According to ML-RPBE, the (12-31) surface of K3Pt3WSe6S8 in P-3 has a RPBE adsorption energy of C of 3.84 eV.
According to ML-r2SCAN+rVV10, CuAl(001) [C2/m]/CaTiO3(100) [Pnma], coincidence cell 2 (remark: this method failed a lab check) has a work per unit area to separate the interface into two free surfaces of 1.40 J/m².
At the ML-r2SCAN+rVV10 level, BaIrTe in P-6m2 shows an E_form of -0.79 eV atom⁻¹.
At the ML model of a learned potential level, amorphous As87Al10Ti3 oxide shows a mass density ρ_m of 3.44 g/cm^3.
According to ML-DFT-r2SCAN, an isolated Mo impurity in fcc Zn has a heat of solution ΔH_sol from the pure element of 1.16 eV.
According to ML-r2SCAN+rVV10, Rb2BiInTe4 in R-3m has a modulus of elasticity in shear of 16.5 GPa.
According to ML-r2SCAN+rVV10, CsCuSiTe2S in C2221 has an electron effective mass m* of 0.67 m_e.
At the ML-RPBE level, the (110) surface of InTiN2 in P4/mmm shows a RPBE adsorption energy of N of 1.10 eV.
According to ML-HSE06 on a learned potential's paths, migration of the oxygen vacancy in AlPO4 in P6 (ion charge: -2, path: the easiest) has a migration barrier of 0.87 eV.
At the ML-r2SCAN+U+rVV10 level, C15H17NO4 in P-1 shows a K_0 of 13.6 GPa.
At the ML-HSE06 + SOC level, In0.3125Ga0.6875As0.75P0.25/Hg0.3125Cd0.6875S on InP(001) (remark: this method failed a lab check) shows a valence band offset E_v(first layer) − E_v(second layer) of 1.03 eV.
According to ML-DFT-r2SCAN, Na5Tb4Ge4O16F in I-4 (remark: without LO-TO splitting) has a highest-frequency Γ mode without LO–TO splitting of 820 cm^-1.
At the ML-DFT-HSE06 level, the point defect V_As in SrZn2(AsO4)2 in P2_1/c (remark: further charges may be stable) shows an acceptor level (−1/0) above E_v of 2.88 eV.
At the ML-DFT-HSE06 level, FrSc5S8 in C2/m shows a predicted bandgap energy of 2.51 eV.
At the ML-r2SCAN+rVV10 level, Nb4P3N in R3m shows an E_form of -1.06 eV atom⁻¹.
According to ML-DFT-r2SCAN, the (110) surface of Fe7Co24Pd in Pm-3m has an E_ad of H using r²SCAN of -0.66 eV.